Output of a DFT surrogate for possibly hypothetical materials (not first-principles results).

Li2MgSnS4 (I-4), F on S's site | ML-r²SCAN with HSE06 band edges (remark: further charges may be stable) | transition level ε(−/0) measured from the VBM 2.3 eV
Co–Fe–Ti–W glass (69 at.% Co, 16 at.% Fe, 10 at.% Ti and 5 at.% W) | ML-r²SCAN (remark: a learned potential made the glass) | E_form 0.1 eV/atom
PtMoO4 (C2/c), at 300 K | ML-r²SCAN+U | isotopically pure lattice thermal conductivity 8 W m-1 K-1
Sr2MoO4 (Pccn), O migration by the vacancy mechanism, charge: -2, path: the easiest | ML-r²SCAN+U on a learned potential's paths | activation barrier for hopping 0.9 eV
P-6m2 NbN(10-10) on P63mc MgTe(10-10), fit 2 | ML-r²SCAN+rVV10 (remark: this method failed a lab check) | work of separation 0.6 J/m2
amorphous Ti–Si–As–Te (40 at.% Ti, 12 at.% Si, 10 at.% As and 38 at.% Te) | ML-r²SCAN+rVV10 (remark: a learned potential made the glass) | dens. 5.0 g/cm3
1L-PbI2 in contact with Cr(110) | ML-r²SCAN+rVV10 | rigid work of separation 2.3 J/m2
orthorhombic Ag2BaSnS4(001)/tetragonal LaOCl(001) interface, coincidence cell 2 | ML-r²SCAN+rVV10 with HSE06 band edges | valence band discontinuity ΔEv (positive if higher in Ag2BaSnS4) 2.7 eV
ZrTi3N4 (Pm-3m) | ML-r²SCAN | average linear thermal expansivity at T = 300 K 8 ppm/°C
AgYSnS4 (Imma), (011) surface, from the bulk band edges | ML-HSE | ionization potential 5.7 eV
monoclinic Be9BO9N (Cm), neutral O vacancy, O-rich growth conditions | ML-r²SCAN | formation enthalpy 7.6 eV
crystalline RuC on amorphous ZrO2 | ML-r²SCAN (remark: a learned potential made the glass; this method failed a lab check) | effective gate work function φm,eff 4.3 eV
tetragonal Si2InGaTe4 (I-4), Si vacancy | ML-DD-RSH-CAM (remark: further charges may be stable) | transition level ε(−/0) measured from the VBM 0.3 eV
amorphous Hf-Nb-O-N (cation ratio Hf:Nb = 91:9, N/(N+O) = 0.56) | ML-r²SCAN+rVV10 (remark: a learned potential made the glass) | Young's modulus of elasticity 166 GPa
monoclinic Ga9Rh2 (P2_1/c), Rh–Ga exchange defect, charge: 0 | ML-r²SCAN | formation energy of a pair of neighbouring anti-site defects 1.5 eV
triclinic FeNaAgSi4O10 (P-1) | ML-r²SCAN+U | effective mass of electrons 0.6 m_e
orthorhombic CdYCsSe3(001) surface (Cmcm) | ML-r²SCAN | surface energy per unit area 0.4 J/m2
Y3MgCu4 (R-3m) | ML-r²SCAN | bulk modulus B 73 GPa
amorphous Co–C–N–H (32 at.% Co, 11 at.% C, 51 at.% N and 6 at.% H, mass density 2.928 g cm⁻³) | ML-r²SCAN (remark: a learned potential made the glass) | static dielectric constant ε0 14
orthorhombic NiMnMg6S4O4 (I222) | ML-r²SCAN+U | mh 3.0 m_e
Dy7As3Se6 (P-31m) | ML-r²SCAN | formation energy from the elements -2.0 eV/atom
chalcopyrite BeGeAs2, substitutional Sn impurity at the As site | ML-r²SCAN with HSE06 band edges (remark: further charges may be stable) | transition level ε(−/0) measured from the VBM 0.4 eV
Au12Al13Ge3O31(OH) (Pm) | ML-r²SCAN+U+rVV10 | estimated band gap Eg 1.0 eV
Cu, isolated Se solute atom | ML-r²SCAN | heat of solution ΔH_sol from the pure element 0.7 eV